Machine-learning estimates, not calculations

ZrSiS(001) on a MgV₂O₆(001) substrate / surrogate r²SCAN+rVV10 (remark: this method failed a lab check: work of separation) / work of separation 0.4 J/m²
C2/m TaSb2(001) on Pnma HfSi(001) / surrogate r²SCAN+rVV10 / work of separation 2.67 J/m²